Machine-learning estimates for possibly hypothetical materials (not calculations):

ML-r2SCAN run on amorphous Ge–Sb–Te (37 at.% Ge, 58 at.% Sb and 5 at.% Te) (remark: a learned potential made the glass) finished: low-frequency dielectric constant = 35
ML-r2SCAN+rVV10 run on amorphous Sc–P–S (7 at.% Sc, 25 at.% P and 68 at.% S) (remark: a learned potential made the glass) finished: mass density = 2.3 g/cm³
ML-r2SCAN run on hexagonal Hf₃AuC₂ (space group P6₃/mmc, no. 194), Hf_Au–Au_Hf double antisite, charge: 0 finished: formation energy of a close antisite pair = 4.1 eV
ML-r2SCAN+U+rVV10 run on orthorhombic Cu₂CrO₃ (space group Amm2, no. 38) finished: formation energy from the elements = -1.4 eV per atom
ML-r2SCAN run on AgSc(SeO3)2 (space group Pnma) finished: incompressibility = 56 GPa
ML-r2SCAN run on orthorhombic NaTaWN₄ (space group C222₁, no. 20) finished: incompressibility = 56 GPa
ML-HSE06 run on amorphous Si-Sc-Al-Ti-O-N (cation ratio Si:Sc:Al:Ti = 39:27:21:13, N/(N+O) = 0.25) (remark: a learned potential made the glass) finished: estimated Eg (with band tails) = 3.6 eV
ML-r2SCAN run on tetragonal Rh₂RuTlC (space group P4/mmm, no. 123) finished: plasma energy ħω_p = 4.0 eV
ML-r2SCAN run on amorphous Ga–Ge–Te–Se (20 at.% Ga, 22 at.% Ge, 38 at.% Te and 20 at.% Se) (remark: a learned potential made the glass) finished: low-frequency dielectric constant = 19
ML-r2SCAN+rVV10 run on amorphous In60Mg24Sn16 oxide (remark: a learned potential made the glass) finished: mass density = 6.2 g/cm³
ML-r2SCAN+rVV10 with HSE06 band edges run on MgAl₂O₄(001) with a Fe(110) overlayer finished: Schottky barrier to the conduction band = 3.0 eV
ML-r2SCAN run on orthorhombic Ba₅As₆ (space group Cmmm, no. 65), (110) surface finished: work function φ = 3.0 eV
ML-r2SCAN run on amorphous Si79Ta14Y7 oxynitride with 18% N (remark: a learned potential made the glass) finished: E_form = -2.6 eV per atom
ML-r2SCAN+rVV10 run on Ti-terminated Ti₃SiC₂(0001) with a Ni(001) overlayer (remark: this method failed a lab check) finished: interfacial cleavage energy = 5.5 J m⁻²
ML-r2SCAN with hybrid band edges run on GaN–Ga₀.₉Zn₀.₁O₁.₄₅ interface (remark: a learned potential made the glass; this method failed a lab check) finished: CBO (insulator relative to the semiconductor) = 0.3 eV
ML-r2SCAN run on rhombohedral Ag₃WO₃F₃ (space group R3, no. 146) finished: mh = 4 m₀
ML-r2SCAN run on tetragonal La₃Y₂VCo (space group P-42₁c, no. 114) finished: formation energy from the elements = 0.1 eV per atom
ML-r2SCAN+rVV10 run on amorphous SiAlTiOx (Si:Al:Ti = 65:24:11) (remark: a learned potential made the glass) finished: E_form = -3.0 eV per atom
ML-r2SCAN run on tetragonal Sn₂Au (space group I4/mcm, no. 140), (211) surface finished: γ_surf = 0.4 J m⁻²
ML-PBEsol run on La2Mg7Ga29Pd15 (space group Pm) finished: formation energy from the elements = -0.5 eV per atom
ML-r2SCAN run on trigonal Be₄Zn₅Ga₄O₁₅ (space group P3, no. 143) finished: electronic contribution to the dielectric constant = 3.6
ML-r2SCAN on a learned potential's paths run on hexagonal PaOs₃B (space group P6₃/mmc, no. 194), migration of the Os vacancy, path: the easiest finished: migration barrier = 2.9 eV
ML-r2SCAN run on BaLi2MgF6 (space group Pn-3m) finished: mh = 4 m₀
ML-r2SCAN run on LaYFeP3Ir4 (space group P4/nmm) finished: incompressibility = 182 GPa